# Learned estimates of DFT results for known or invented materials

ML-DFT-HSE06 run on C4H6Br6O3 (C2/c) finished: predicted smallest direct gap = 4.40 eV
ML-DFT-r2SCAN run on Rh6TiSc5 (Cmmm) finished: elastic stiffness constant C12 = 111 GPa
ML-r2SCAN+rVV10 run on BaSrLaGe2Pt (P4/nmm) finished: elastic stiffness constant C44 = 16.1 GPa
ML-r2SCAN+rVV10 with HSE06 band edges run on PbTe(111) deposited on monoclinic ZrO2(11-1) finished: conduction band offset of PbTe with respect to ZrO2 = -1.26 eV
ML-DFT-r2SCAN run on ZrSeBi (Fmm2) finished: phonon cutoff frequency = 232 cm^-1
ML-DFT-HSE06 run on C14H16O4Ti (C2/c) finished: predicted SOC-corrected band gap = 3.93 eV
ML-r2SCAN+U run on Sr5La8Mn4O21 (I4/m) finished: vibrational Helmholtz free energy at 100 K = 43.0 meV per atom
ML-DFT-r2SCAN run on Hf2Nb10Al2SnSb (Pmm2) finished: hyperbolic spectral bandwidth Δ(ħω) = 0.000 eV
ML-r2SCAN with spin–orbit coupling run on C30H28N2O14Zn3 (P-1) finished: valence-band spin splitting Δv = 0.00 meV
ML-DFT-r2SCAN run on Co4MgScB4 (Pnnn) finished: maximum spin moment within an atomic sphere = 0.64 Bohr magnetons
ML-DFT-r2SCAN run on GaLaTe2 (P21/m), (001) surface finished: predicted surface electronic gap = 1.08 eV
ML-r2SCAN+U and HSE06 run on V3PbO9 (Cc) finished: frequency of the strongest IR mode = 762 cm^-1